Surrogate-model predictions

When FeNi(100) on top of PtGe2(010) is calculated with ML-estimated r²SCAN+rVV10, the ideal work of separation is 2.88 J m-2.

When Cr2AlC(0001) on top of MgTiO3(01-12) is calculated with ML-estimated r²SCAN+rVV10 (remark: this method failed a lab check: work of separation), the ideal work of separation is 2.23 J m-2.

When Ce(001) in contact with CdF2(111) is calculated with ML-estimated r²SCAN+rVV10 (remark: this method failed a lab check: a work of adhesion's change between two substrates), the ideal work of separation is 2.59 J m-2.

When PdSi(011) on top of Ta2N(11-2-1) is calculated with ML-estimated r²SCAN+rVV10, the ideal work of separation is 3.2 J m-2.

We ran ML-estimated r²SCAN+rVV10 on c-BN(100) on top of BaNiF6(10-10) and found that its ideal work of separation is 2.85 J m-2.

We ran ML-estimated r²SCAN+rVV10 on Ru(0001) in contact with α-silicon nitride-type Si3N4(10−10) (remark: this method failed its lab check) and found that its ideal work of separation is 2.8 J m-2.

We ran ML-estimated r²SCAN+rVV10 on TiIr3(111) on top of NbRh3(100) and found that its ideal work of separation is 5.53 J m-2.

When TiAlN2(001) [rock salt (100)] on top of PtO2(110) is calculated with ML-estimated r²SCAN+rVV10 (remark: this method failed a lab check: work of separation), the ideal work of separation is 4.55 J m-2.

We ran ML-estimated r²SCAN+rVV10 on Pm-3m HfIr3(100) on I-42d ZnGeAs2(100) (remark: this method failed a lab check: work of separation) and found that its ideal work of separation is 3.48 J m-2.

We ran ML-estimated r²SCAN+rVV10 on TeO2(100) on top of SiO2(001) (P4_12_12) and found that its ideal work of separation is 1.76 J m-2.

We ran ML-estimated r²SCAN+rVV10 on Cmcm HfSi2(021) on Cmcm Sr2Ta2O7(010) (remark: this method failed a lab check: work of separation) and found that its ideal work of separation is 0.44 J m-2.

When SrMg(111) on top of Ti2GaC(0001) is calculated with ML-estimated r²SCAN+rVV10, the ideal work of separation is 2.31 J m-2.

We ran ML-estimated r²SCAN+rVV10 on Mo2C(010) on top of Cr(110) and found that its ideal work of separation is 4.26 J m-2.

When Cmcm Zr3AlN(021) on P42/mnm GeO2(110) is calculated with ML-estimated r²SCAN+rVV10 (remark: this method failed a lab check: work of separation), the ideal work of separation is 3.28 J m-2.

When YbHg(110) on top of Bi2Te2S(0001) is calculated with ML-estimated r²SCAN+rVV10 (remark: this method failed a lab check: work of separation), the ideal work of separation is 1.13 J m-2.

We ran ML-estimated r²SCAN+rVV10 on Fd-3m Ca2Ta2O7(100) on Pa-3 MgTe2(100) and found that its ideal work of separation is 1.05 J m-2.

We ran ML-estimated r²SCAN+rVV10 on VIr3(110) on top of SnO2(110) (remark: this method failed a lab check: work of separation) and found that its ideal work of separation is 1.98 J m-2.

We ran ML-estimated r²SCAN+rVV10 on Fm-3m TbAs(100) on Imm2 SrSi6N8(100) (remark: this method failed a lab check: work of separation) and found that its ideal work of separation is 1.43 J m-2.

We ran ML-estimated r²SCAN+rVV10 on CoSi(110) on top of Nb2GaC(10-10) and found that its ideal work of separation is 2.69 J m-2.

We ran ML-estimated r²SCAN+rVV10 on Al3Sc(111) in contact with BaF2(110) (remark: this method failed a lab check: a work of adhesion's change between two substrates) and found that its ideal work of separation is 0.57 J m-2.

We ran ML-estimated r²SCAN+rVV10 on In(110) on top of triclinic HfZrO4(110) [baddeleyite (110)] (remark: this method failed a lab check: work of separation) and found that its ideal work of separation is 0.79 J m-2.

When Nb4N5(001) on top of FeRh(100) is calculated with ML-estimated r²SCAN+rVV10, the ideal work of separation is 2.84 J m-2.

When Gd2BiO2(001) on top of CuRhO2(01-12) is calculated with ML-estimated r²SCAN+rVV10 (remark: this method failed a lab check: work of separation), the ideal work of separation is 3.36 J m-2.

When Ccce AuSn4(010) on P63/mmc Hf(0001) is calculated with ML-estimated r²SCAN+rVV10, the ideal work of separation is 2.99 J m-2.

We ran ML-estimated r²SCAN+rVV10 on Ca(111) in contact with IrO2(110) (remark: this method has passed no lab check, and failed one on pairs that react) and found that its ideal work of separation is 4.51 J m-2.

We ran ML-estimated r²SCAN+rVV10 on Pnma SnS(100) on P63/mmc InGaO3(0001) and found that its ideal work of separation is 0.39 J m-2.

When Ti5Si4(101) on top of FeNi3(100) is calculated with ML-estimated r²SCAN+rVV10, the ideal work of separation is 4.46 J m-2.

When Mo(100) on top of LaCuO3(01-12) is calculated with ML-estimated r²SCAN+rVV10, the ideal work of separation is 5.98 J m-2.

We ran ML-estimated r²SCAN+rVV10 on TiSe2(0001) on top of PbS(100) (remark: this method failed a lab check: work of separation) and found that its ideal work of separation is 0.42 J m-2.

We ran ML-estimated r²SCAN+rVV10 on Nb(110) on In2O3(110) (bixbyite structure) (remark: this method failed a lab check: a work of adhesion's change between two substrates) and found that its ideal work of separation is 3.29 J m-2.

We ran ML-estimated r²SCAN+rVV10 on I4/mmm WSi2(001) on P63/mmc Ti3SiC2(10-12) and found that its ideal work of separation is 3.26 J m-2.

When P63/mmc C(0001) on Fm-3m YH2(110) is calculated with ML-estimated r²SCAN+rVV10, the ideal work of separation is 1 J m-2.